Estimated by a model fitted to DFT

Compound	Space group	Case	Functional	Result
TiO2	-	Sb in interstitial configuration with charge +3, anatase	ML-estimated HSE06	rate-limiting migration barrier 1.4 eV
4H-SiC	-	Si-site Sn with an adjacent Si vacancy in charge state +2	estimated r2SCAN	migration barrier 6.52 eV
C	Fd-3m	+2 state of Zn_i, diamond-cubic	surrogate r2SCAN	long-range migration barrier 1.23 eV
SnO2	-	Nb in interstitial configuration [+4], rutile	ML-estimated HSE06	activation energy for migration 1.22 eV
Ir	Fm-3m	B migration by the interstitial mechanism, fcc	estimated r2SCAN	migration barrier 1.35 eV
CdTe	F-43m	interstitial Ru in charge state +2, zinc-blende	ML-r2SCAN	activation energy for migration 0.85 eV
BeO	P63mc	Y_Be bound to a nearest-neighbour Be vacancy [-1], wurtzite	surrogate HSE06	hopping barrier for long-range diffusion 2.45 eV
LaAlO3	-	+4 state of Zr interstitial, rhombohedral	ML-estimated r2SCAN	migration barrier 2.87 eV
monoclinic zirconium(IV) oxide	No. 14	vanadium interstitial migration, doubly positive	ML-estimated r2SCAN	migration barrier 2.76 eV
Sc2O3	Ia-3	interstitial Ge atoms in the +4 charge state, bixbyite	ML-predicted r2SCAN	migration barrier 2.07 eV
Al2O3	R-3c	mobile interstitial W in the +4 charge state, corundum	surrogate HSE06	energy barrier for diffusion (excluding formation) 3.99 eV
CaF2	-	As in interstitial configuration [-1], fluorite-type	ML-predicted r2SCAN	migration energy 0.65 eV
ZnSe	F-43m	silicon migration by the vacancy mechanism, zinc-blende, on Zn's site, paired with a vacancy of Zn, charge 0	estimated r2SCAN	kinetic barrier to long-range diffusion 1.9 eV
SnO	P4/nmm	C_O–V_O complex with charge +2, tetragonal	surrogate HSE06	migration barrier 1.92 eV
cubic BN	-	+3 state of Lu on interstitial sites	surrogate r2SCAN	migration enthalpy 2.81 eV
zinc-blende InP	-	Cr atom at an interstitial site, q = +2	ML-estimated r2SCAN	activation energy for migration 0.96 eV